Estimates, from a fitted model

Columns: ML-estimated band gap E_g [eV]; ML-estimated thermal conductivity [W/(m K)]; ML-estimated energy of formation [eV per atom]
lutetium thulium vanadium oxide Lu<sub>0.31</sub>Tm<sub>0.69</sub>VO<sub>4</sub>, 3.64, 6.2, -3.16
GaGe<sub>2</sub>NaS<sub>2</sub>Se<sub>4</sub>, 2.66, 1.0, -0.68
CsLuCd0.03Zn0.97Te3, 1.76, 0.78, -1.20
SnAg₂BeS₄, 2.29, 0.9, -0.52
Y(TlSe)3, 1.19, 0.59, -0.98
OsSi2, 0.94, 20, -0.39
gallium indium selenide Ga<sub>0.88</sub>In<sub>0.12</sub>Se, 1.96, 5.9, -0.79
copper magnesium oxide Cu<sub>2</sub>MgO<sub>4</sub>, 1.38, 6.9, -1.30